Machine-learning estimates, not calculations

Within ML-estimated r2SCAN+rVV10, a Fm-3m HgPo(100)/P4_2/mnm V8N(100) junction is found to have an interface separation energy of 2.85 J m⁻².
Fddd TiSi2(111) on P-3m1 SrMg2Bi2(10-11) was studied in ML-estimated r2SCAN+rVV10 (remark: this method failed a lab check: work of separation), where its interface separation energy equals 0.98 J m⁻².
a Pm-3m LuPd(110)/Pm-3m Cu3Au(111) junction was studied in ML-estimated r2SCAN+rVV10, where its interface separation energy equals 2.95 J m⁻².
Within ML-estimated r2SCAN+rVV10, P213 OsSi(100) on P63mc AlN(10-10) is found to have an interface separation energy of 2.57 J m⁻².
Within ML-estimated r2SCAN+rVV10, a Pnma ZrPtGe(101)/Cmcm SrSn(001) junction is found to have an interface separation energy of 1.71 J m⁻².
Within ML-estimated r2SCAN+rVV10, a P-62m Pt2Ge(10-11)/P2_1/m Nb2Se3(10-1) junction is found to have an interface separation energy of 1.21 J m⁻².
Within ML-estimated r2SCAN+rVV10, Pnma Pt3Ge2(001) on I4/mmm TiAl3(101) is found to have an interface separation energy of 2.88 J m⁻².
an Im-3m Cs(100)/P6_3/mmc Re(0001) junction was studied in ML-estimated r2SCAN+rVV10, where its interface separation energy equals 0.91 J m⁻².
Within ML-estimated r2SCAN+rVV10, the Al(001)–corundum-structured Ga2O3(0001) interface (remark: this method failed a lab check: a work of adhesion's change between two substrates) is found to have a work of interfacial separation per unit area of 1.62 J m⁻².
Im-3m Ta(111) on Pnma Cr3C(010) was studied in ML-estimated r2SCAN+rVV10, where its interface separation energy equals 5.85 J m⁻².
Within ML-estimated r2SCAN+rVV10, the Al3Sc(111)–TiAl-terminated Ti3AlC(001) interface (remark: this method has passed no lab check, and failed one on pairs that react) is found to have a work of interfacial separation per unit area of 2.53 J m⁻².
Within ML-estimated r2SCAN+rVV10, R3m KBrO3(11-20) on Pmmm KAuO2(010) is found to have an interface separation energy of 0.34 J m⁻².
Within ML-estimated r2SCAN+rVV10, a F-43m YNiSb(110)/I4/mcm KN3(100) junction is found to have an interface separation energy of 1.1 J m⁻².
Pm-3m NdHg(111) on Pm-3m HfRu(111) was studied in ML-estimated r2SCAN+rVV10, where its interface separation energy equals 3.3 J m⁻².
a P4/mmm K2PtCl4(001)/Pm-3m BaZrO3(100) junction was studied in ML-estimated r2SCAN+rVV10, where its interface separation energy equals 0.63 J m⁻².
an I4/mmm In(110)/Fd-3m LaPt2(110) junction was studied in ML-estimated r2SCAN+rVV10, where its interface separation energy equals 2.24 J m⁻².
a P4/nmm AgLaOS(102)/C222_1 BaNb2O6(021) junction was studied in ML-estimated r2SCAN+rVV10, where its interface separation energy equals 0.7 J m⁻².
Within ML-estimated r2SCAN+rVV10, a P2_1/m TaSe3(10-2)/I4_1/amd WB(001) junction is found to have an interface separation energy of 1.23 J m⁻².
Within ML-estimated r2SCAN+rVV10, Fd-3m Ge(100) on Cmcm InI(111) is found to have an interface separation energy of 0.58 J m⁻².
Within ML-estimated r2SCAN+rVV10, Pnma Sb2Se3(100) on F-43m CdTe(110) is found to have an interface separation energy of 0.21 J m⁻².
Within ML-estimated r2SCAN+rVV10, a P6_3/mmc MoSe2(0001)/I4/mmm Bi2O2Te(101) junction is found to have an interface separation energy of 0.35 J m⁻².
Within ML-estimated r2SCAN+rVV10, an I4/m Ti5Te4(110)/P3_121 Te(10-10) junction (remark: this method failed a lab check: work of separation) is found to have an interface separation energy of 0.5 J m⁻².
an Im-3m W(110)/Fm-3m Pd(100) junction was studied in ML-estimated r2SCAN+rVV10, where its interface separation energy equals 5.29 J m⁻².
P63/mmc V2AlC(0001) on Ibam SiS2(100) was studied in ML-estimated r2SCAN+rVV10 (remark: this method failed a lab check: work of separation), where its interface separation energy equals 2.56 J m⁻².